These calculated values have been blurred a little, so none is exact

According to approximate HSE06, a complex of Se on the S site and interstitial H in 2H-MoS2 in P63/mmc has a binding energy when E_F lies at the conduction band's bottom of -0.09 eV.
According to approximate HSE06, substitutional Sr on the Hf site as a nearest neighbour of substitutional N on the O site in monoclinic HfO2 in P21/c (remark: N_O–Sr_Hf(0) has rearranged away from the named sites; the host may rearrange around N_O–Sr_Hf(0); the host may rearrange around Sr_Hf(0)) has a binding energy, neutral complex from neutral partners of 2.67 eV.
At the approximate HSE06 level, the Ca_Al-V_Al pair in α-Al2O3 in R-3c (remark: Ca_Al–v_Al(+3) can rearrange into a lower defect; the host may rearrange around Ca_Al–v_Al(+3); Ca_Al–v_Al can rearrange into a lower defect; v_Al(+3) can rearrange into a lower defect; the host may rearrange around v_Al(+3); v_Al can rearrange into a lower defect) shows a binding energy for E_F pinned at the valence band's top of 0.62 eV.
At the approximate HSE06 level, Si on Hf's site next to interstitial O in Hf0.5Zr0.5O2 in hafnia's polar orthorhombic form, with Hf and Zr in alternate (001) planes (remark: some electrons of Si_Hf–O_i(-4) may be the host's own; Si_Hf–O_i(-4) may not be converged; some electrons of Si_Hf(-2) may be the host's own) shows a stabilization energy of the pair in Si_Hf(-2) + O_i(-2) → Si_Hf–O_i(-4) of 0.72 eV.
At the approximate HSE06 level, one Si atom in place of a host B atom paired with the Mg_B substitutional defect at nearest-neighbour distance in hexagonal BN shows a binding energy (positive if they attract) (Mg_B(0) + Si_B(+1) → Mg_B–Si_B(+1)) of 0.9 eV.
According to approximate HSE06, Si on Zr's site next to Ta on Zr's site in monoclinic ZrO2 has a neutral binding energy of -0.53 eV.
According to approximate HSE06, Mg at a site normally held by Si with Al on the Si sublattice as its nearest neighbour in 4H-SiC in P63mc has a binding energy at E_F = mid-gap of -1 eV.
According to approximate HSE06, arsenic at a silicon site paired with a missing silicon atom in alpha-quartz SiO2 in P3221 has a binding energy (positive if they attract) (between neutral defects) of 2.71 eV.
According to approximate HSE06, a nearest-neighbor pair of the Ga vacancy and a Cd atom occupying a Ga site in hexagonal GaN (remark: Cd_Ga–v_Ga can rearrange into a lower defect) has a complex binding energy, Cd_Ga(-1) + v_Ga(-1) → Cd_Ga–v_Ga(-2) of -0.11 eV.
At the approximate HSE06 level, a complex of the Cu-on-Ga substitution and the Se-on-As substitution at nearest-neighbour separation in zinc-blende GaAs in F-43m shows a binding energy for all-neutral constituents of 1.86 eV.
At the approximate HSE06 level, Al on Ga's site next to Si on Ga's site in β-Ga2O3 shows a binding energy of the complex formed via Al_Ga(0) + Si_Ga(+1) → Al_Ga–Si_Ga(+1) of 0.08 eV.